# Estimates from a network trained on simulations for possibly hypothetical materials (not first-principles results)

## CaMgPd intermetallic [No. 12]
ML-DFT-r2SCAN results
volume: 23.2 Å³/atom

## MgV4Rh5 [P4/mmm]
ML-DFT-r2SCAN results
volume: 13.8 Å³/atom

## beryllium indium tin nitride BeIn₂SnN₄ [No. 82]
ML-DFT-r2SCAN results
volume: 13.1 Å³/atom

## Cu2CaSiTe4 [I-42m]
ML-DFT-HSE06 results
volume: 29.7 Å³/atom